## Al0.75Ga0.25As0.9375P0.0625–In0.1875Al0.25Ga0.5625P heterointerface (substrate: GaAs(001))
ML-HSE06 + spin-orbit coupling results
remark: this method failed a lab check
electron barrier from the first layer into the second: -0.11 eV

## Sr2Ge(001) (Pnma)/Ba3P2O8(0001) (R-3m) interface
ML-r²SCAN+rVV10 with HSE06 band edges results
valence offset (film less substrate): 5.21 eV